- monolayer arsenene on a lead(111) electrode: ML-r2SCAN+rVV10 unrelaxed separation energy per unit area 0.4 J/m2
- monolayer α-In2Se3 (tetrahedral indium down) on a palladium(111) electrode: ML-r2SCAN+rVV10 unrelaxed separation energy per unit area 1.2 J/m2